Estimated by a model fitted to DFT

Q: What does ML-HSE06 give for the Sn<sub>Ga</sub>–Cl<sub>N</sub> pair in GaN (remark: shallow levels aren't counted)?
A: The (+3/+1) thermodynamic transition level below the conduction band edge is 1.07 eV.

Q: What does ML-r²SCAN give for Vac<sub>Si</sub>-mediated I<sub>Si</sub> diffusion in fluorite-type CoSi<sub>2</sub> (space group Fm-3m)?
A: The migration barrier is 2.13 eV.

Task: estimate the ML-predicted HSE06 result for O on F's site next to Sr on Ca's site in CaF2 (space group Fm-3m) (remark: shallow levels aren't counted).
Answer: (+2/+1) thermodynamic transition level above the valence band edge 0.87 eV

Q: What does surrogate HSE06 give for the Sn<sub>Zr</sub>–Hf<sub>Zr</sub> pair in monoclinic ZrO<sub>2</sub> (space group P2<sub>1</sub>/c)?
A: The binding energy of the complex (energy released on pairing) for Fermi level at the host's own trapped hole's level is -0.15 eV.

Q: What does surrogate HSE06 give for the Cl<sub>i</sub>–B<sub>N</sub> pair in h-BN (space group P6<sub>3</sub>/mmc) (remark: shallow levels aren't counted)?
A: The (0/−1) thermodynamic transition level above the valence band edge is 3.65 eV.

Q: What does surrogate r²SCAN give for Se<sub>i</sub> migration in zincblende BAs (space group F-43m) (singly positive)?
A: The migration barrier is 1.61 eV.

Q: What does ML-estimated HSE06 give for the Mn<sub>i</sub>–Pd<sub>Si</sub> pair in Si (remark: shallow levels aren't counted)?
A: The (+2/+1) thermodynamic transition level above the valence band edge is 0.04 eV.

Q: What does ML-estimated HSE06 give for a pair made of substitutional vanadium on the Si site and substitutional Ge on the C site in 4H-SiC (space group P6<sub>3</sub>mc)?
A: The binding energy of the complex (energy released on pairing) for n-type limit, E<sub>F</sub> = E<sub>c</sub> is 0.34 eV.

Q: What does ML-estimated HSE06 give for Na on La's site next to Si on La's site in hexagonal La2O3 (space group P-3m1) (remark: shallow levels aren't counted)?
A: The (+1/−1) thermodynamic transition level above the valence band edge is 1.16 eV.

Q: What does estimated HSE06 give for the Sn<sub>Hf</sub>–Mo<sub>Hf</sub> pair in m-HfO<sub>2</sub>?
A: The binding energy of the complex (energy released on pairing) for E<sub>F</sub> = E<sub>v</sub> + E<sub>g</sub>/2 is 0.07 eV.

Task: estimate the ML-predicted HSE06 result for the Vac<sub>Al</sub>–Se<sub>O</sub> pair in rhombohedral LaAlO<sub>3</sub> (space group R-3c).
Answer: binding energy of the complex (energy released on pairing) for (Se<sub>O</sub>–Vac<sub>Al</sub>)[−1] from Se<sub>O</sub>[+2] + Vac<sub>Al</sub>[−3] 3.03 eV

Task: estimate the ML-predicted HSE06 result for interstitial F next to interstitial N in wurtzite ZnO (space group P63mc) (remark: shallow levels aren't counted).
Answer: (+1/0) thermodynamic transition level above the valence band edge 0.89 eV

Task: estimate the estimated HSE06 result for the Sn<sub>Al</sub>–Ge<sub>Al</sub> pair in corundum (Al<sub>2</sub>O<sub>3</sub>).
Answer: binding energy of the complex (energy released on pairing) for (Ge<sub>Al</sub>–Sn<sub>Al</sub>)[−4] from Ge<sub>Al</sub>[−3] + Sn<sub>Al</sub>[−1] -0.19 eV

Task: estimate the ML-predicted HSE06 result for the P<sub>Si</sub>–P<sub>O</sub> pair in quartz (SiO<sub>2</sub>) (space group P3<sub>2</sub>21) (remark: shallow levels aren't counted).
Answer: (+3/+2) thermodynamic transition level below the conduction band edge 7.43 eV

Q: What does ML-predicted HSE06 give for the Li<sub>i</sub>–La<sub>Ga</sub> pair in GaAs?
A: The binding energy of the complex (energy released on pairing) for (La<sub>Ga</sub>–Li<sub>i</sub>)[+1] from La<sub>Ga</sub>[0] + Li<sub>i</sub>[+1] is 0.16 eV.

Task: estimate the ML-r²SCAN result for Vac<sub>N</sub>-mediated Pt<sub>N</sub> diffusion in TiN.
Answer: migration barrier 3.62 eV

Q: What does ML-estimated HSE06 give for B on Ge's site next to interstitial Ni in zinc-blende SiGe (space group F-43m) (an ordered alloy)?
A: The binding energy of the complex (energy released on pairing) for (B<sub>Ge</sub>–Ni<sub>i</sub>)[−1] from B<sub>Ge</sub>[−1] + Ni<sub>i</sub>[0] is 0.18 eV.

Q: What does surrogate HSE06 give for As on N's site next to S on N's site in wurtzite AlN (space group P63mc)?
A: The binding energy of the complex (energy released on pairing) for (As<sub>N</sub>–S<sub>N</sub>)[+3] from As<sub>N</sub>[+2] + S<sub>N</sub>[+1] is -0.57 eV.

Task: estimate the ML-HSE06 result for Cl on Se's site next to Mg on W's site in 2H-WSe2 (space group P63/mmc) (remark: shallow levels aren't counted).
Answer: (−1/−2) thermodynamic transition level above the valence band edge 0.75 eV

Q: What does ML-HSE06 give for the Vac<sub>As</sub>–Lu<sub>Al</sub> pair in AlAs?
A: The binding energy of the complex (energy released on pairing) for (Lu<sub>Al</sub>–Vac<sub>As</sub>)[+1] from Lu<sub>Al</sub>[0] + Vac<sub>As</sub>[+1] is 0.89 eV.

Task: estimate the ML-estimated HSE06 result for the Sr<sub>Sn</sub>–Nb<sub>Sn</sub> pair in rutile SnO<sub>2</sub> (space group P4<sub>2</sub>/mnm) (remark: shallow levels aren't counted).
Answer: (0/−1) thermodynamic transition level above the valence band edge 0.89 eV

Task: estimate the surrogate HSE06 result for the Y<sub>Hf</sub>–S<sub>O</sub> pair in HfSiO<sub>4</sub> (space group I4<sub>1</sub>/amd).
Answer: binding energy of the complex (energy released on pairing) for E<sub>F</sub> = E<sub>v</sub> + E<sub>g</sub>/2 0.05 eV

Q: What does estimated HSE06 give for the Co<sub>i</sub>–Ag<sub>Cu</sub> pair in Cu<sub>2</sub>O (space group Pn-3m) (remark: shallow levels aren't counted)?
A: The (0/−1) thermodynamic transition level above the valence band edge is 1.93 eV.

Q: What does estimated HSE06 give for the Cu<sub>i</sub>–Sc<sub>Si</sub> pair in zircon-type ZrSiO<sub>4</sub> (remark: shallow levels aren't counted)?
A: The (0/−1) thermodynamic transition level below the conduction band edge is 0.49 eV.

Task: estimate the surrogate r²SCAN result for Vac<sub>Ga</sub>-mediated Ni<sub>Ga</sub> diffusion in GaP (net charge 0).
Answer: migration barrier 2.41 eV

Task: estimate the ML-estimated HSE06 result for a pair made of vanadium at an interstitial site and substitutional Ba on the Mg site in MgO.
Answer: binding energy of the complex (energy released on pairing) for (Ba<sub>Mg</sub>–vanadium<sub>i</sub>)[+2] from Ba<sub>Mg</sub>[0] + vanadium<sub>i</sub>[+2] 0.15 eV

Task: estimate the estimated HSE06 result for the Vac<sub>O</sub>–Zn<sub>Hf</sub> pair in HfZrO<sub>4</sub> (space group Pc) (an ordered alloy) (remark: shallow levels aren't counted).
Answer: (+2/0) thermodynamic transition level above the valence band edge 0.92 eV

Task: estimate the surrogate HSE06 result for Sn<sub>i</sub> migration in garnet Y<sub>3</sub>Al<sub>5</sub>O<sub>12</sub> (space group Ia-3d) (net charge 0).
Answer: migration barrier 0.63 eV

Task: estimate the ML-estimated HSE06 result for the Fe<sub>i</sub>–Nb<sub>Ga</sub> pair in InGaZnO<sub>4</sub> (space group P2/m) (an ordered alloy).
Answer: binding energy of the complex (energy released on pairing) for (Nb<sub>Ga</sub>–Fe<sub>i</sub>)[+4] from Nb<sub>Ga</sub>[+2] + Fe<sub>i</sub>[+2] -1.13 eV

Task: estimate the ML-HSE06 result for the Nb<sub>Ti</sub>–La<sub>Ti</sub> pair in rutile TiO<sub>2</sub> (remark: shallow levels aren't counted).
Answer: (0/−1) thermodynamic transition level above the valence band edge 3.18 eV

Task: estimate the surrogate HSE06 result for the H<sub>i</sub>–Ti<sub>Ge</sub> pair in alpha-quartz GeO<sub>2</sub> (space group P3<sub>1</sub>21) (remark: shallow levels aren't counted).
Answer: (+1/−1) thermodynamic transition level above the valence band edge 4.57 eV

Q: What does ML-HSE06 give for the F<sub>i</sub>–La<sub>W</sub> pair in 2H-WS<sub>2</sub> (remark: shallow levels aren't counted)?
A: The (−1/−2) thermodynamic transition level below the conduction band edge is 0.7 eV.